A neutral Hf vacancy in K2Hf3Se6 in P-31m (Hf-rich) was studied in ML-r2SCAN meta-GGA, where its energy of formation equals 1.31 eV.
rock-salt KF(100) grown on zinc-blende BeTe(100) was studied in ML-r2SCAN+rVV10 with HSE06 band edges, where its E_v(film) - E_v(substrate) equals -5.60 eV.
Within ML-r2SCAN+rVV10, Ge19H15NSe4 in P-1, #2 is found to have a hole effective mass of 1.27 m_0.
Within ML-r2SCAN meta-GGA, RbGaUO6(OH)·H2O in P21/c is found to have a hole effective mass of 9.3 m_0.